| crystal | symmetry | system | theory | remark | result |
|---|---|---|---|---|---|
| amorphous lanthanum titanium hafnium oxide (La₀.₄₂Ti₀.₃₇Hf₀.₂₁O₁.₇₉) | - | - | ML-r2SCAN+rVV10 | a learned potential made the glass | density (d) 6.15 g/cm³ |
| Ac₂GeAsH₂I₃ | C2 | - | ML-HSE | - | enthalpy of formation -1.15 eV per atom |
| Mn₄Tc₃PoBi₆O₂₁ | Cmmm | - | ML-r2SCAN+U | - | predicted band gap 0.74 eV |
| BaPbF₄ | Cmc2₁ | neutral barium monovacancy (V_Ba), Ba-rich | ML-r2SCAN+U | - | formation enthalpy 11.00 eV |